Values estimated by a neural network for real and hypothetical materials:

single-layer WSi2N4/HfN(100) by ML-r²SCAN+rVV10 with HSE06 band edges (remark: this method failed a lab check) → Schottky barrier height for electrons -0.02 eV
single-layer GaTe/Sn(100) by ML-r²SCAN+rVV10 with HSE06 band edges (remark: this method failed a lab check) → Schottky barrier height for electrons 0.64 eV
single-layer SnO/Pd(110) by ML-r²SCAN+rVV10 with HSE06 band edges (remark: this method failed a lab check) → Schottky barrier height for electrons 2.19 eV
monolayer SnSe2 on Ti(0001) by ML-r²SCAN+rVV10 with HSE06 band edges (remark: this method failed a lab check) → Schottky barrier height for electrons 0.66 eV
single-layer BiOCl/Ru(11-20) by ML-r²SCAN+rVV10 with HSE06 band edges (remark: this method failed a lab check) → Schottky barrier height for electrons -0.35 eV
single-layer WSSe (Se side down)/Os(10-10) by ML-r²SCAN+rVV10 with HSE06 band edges (remark: this method failed a lab check) → Schottky barrier height for electrons 1.01 eV
single-layer TiS3/NbC(100) by ML-r²SCAN+rVV10 with HSE06 band edges (remark: this method failed a lab check) → Schottky barrier height for electrons 0.11 eV
single-layer MoSe2/Pd(100) by ML-r²SCAN+rVV10 with HSE06 band edges (remark: this method failed a lab check) → Schottky barrier height for electrons 0.99 eV